These calculated values have been blurred a little, so none is exact.

For manganese interstitial migration in ordered ferroelectric Hf0.5Zr0.5O2 (+3 charge state, unpaired electrons: 4), approximate DFT (r2SCAN) gives the upper bound on the migration barrier (within the (0 1 0) plane) as about 2.51 eV.
Based on approximate DFT (r2SCAN), the upper bound on the migration barrier (within the (0 1 0) plane) for Co migration by the interstitial mechanism in HfZrO4 (Pc, ordered ferroelectric, charge +3) (remark: At the highest saddle the closed shell isn't the lowest electronic state; If the spin changes on the way, to 2 unpaired electrons, the barrier in r2SCAN in the smaller cell could be as low as 3.18 eV; If the spin changes on the way, to 4 unpaired electrons, the barrier in r2SCAN could be as low as 2.86 eV; If the spin changes on the way, to 4 unpaired electrons, the barrier in HSE06 could be as low as 2.88 eV) is estimated at 4.15 eV.
Note on migration of the As_N–V_N pair in WC-type tantalum nitride: upper bound on the migration barrier (in all three dimensions) with approximate DFT (r2SCAN) is 7.4 eV.
For reference, the approximate DFT (r2SCAN) upper bound on the migration barrier (within the (0 1 0) plane) for arsenic interstitial migration in ordered ferroelectric Hf0.5Zr0.5O2 (+5 charge state) is 3.0 eV.
For the upper bound on the migration barrier (within the (2 0 -1) plane) of Cu migration by the interstitial mechanism in Ga2O3 (C2/m, β-phase, charge +1), approximate DFT (r2SCAN) yields about 1.3 eV.
Approximate DFT (r2SCAN) predicts the upper bound on the migration barrier (in all three dimensions) for palladium interstitial migration in ordered zinc-blende In0.5Ga0.5As (neutral) to be about 0.74 eV.
Estimated upper bound on the migration barrier (within the (1 0 0) plane) for nickel interstitial migration in orthorhombic disilicon dinitride oxide (+1 charge state, unpaired electrons: 1) (approximate DFT (r2SCAN)): about 2.35 eV.
The upper bound on the migration barrier (in all three dimensions) obtained with approximate DFT (r2SCAN) for ruthenium interstitial migration in 4H-silicon carbide (neutral) is about 2.4 eV.
Note on fluorine interstitial migration in ordered crystalline IGZO (-1 charge state): upper bound on the migration barrier (within the (0 0 1) plane) with approximate DFT (r2SCAN) is about 1.3 eV.
Question: For vanadium interstitial migration in monoclinic zirconia (+5 charge state), what is the upper bound on the migration barrier (in all three dimensions) in approximate DFT (r2SCAN)? Answer: about 2.4 eV.
In approximate DFT (r2SCAN), the upper bound on the migration barrier (in all three dimensions) associated with nitrogen interstitial migration in rhombohedral yttrium oxyfluoride (-3 charge state) (remark: In r2SCAN a form with the displaced host atom further from the guest, or the host further rearranged, lies up to 0.5 eV below the lowest compact form; In r2SCAN the search met a form with two or more host atoms on other elements' sites, 1.3 eV under the path's top) is about 3.23 eV.
With approximate DFT (r2SCAN), the upper bound on the migration barrier (in all three dimensions) for Ti migration by the vacancy mechanism in Ga2O3 (C2/m, β-phase, on Ga's site, paired with a vacancy of Ga, charge -2) is about 3.82 eV.
Estimated upper bound on the migration barrier (in all three dimensions) for copper interstitial migration in tetragonal tin monoxide (+1 charge state) (approximate DFT (r2SCAN)): 1.2 eV.
The upper bound on the migration barrier (in all three dimensions) for bromine interstitial migration in tetragonal tin monoxide (+1 charge state), according to approximate DFT (r2SCAN), is 2.54 eV.
For hafnium interstitial migration in rutile germanium dioxide (+4 charge state) (remark: In r2SCAN a form with the displaced host atom further from the guest, or the host further rearranged, lies up to 0.7 eV below the lowest compact form), approximate DFT (r2SCAN) gives the upper bound on the migration barrier (in all three dimensions) as 1.55 eV.
